Machine-learning estimates, not calculations

| formula | space group | case | theory | remark | transition level above valence band (+1/0) [eV] |
|---|---|---|---|---|---|
| θ-Al2O3 | C2/m | Mn on Al's site next to Si on Al's site | ML-estimated DFT-HSE06 | shallow levels aren't counted | 2.63 |